Mg on Al's site in CsAlSiO4 (Pna21) (in the growth that favours it most) was studied in ML-r2SCAN with HSE06 band edges (remark: further charges may be stable), where its ΔH_f (E_F = E_VBM + E_g/2) equals 0.38 eV.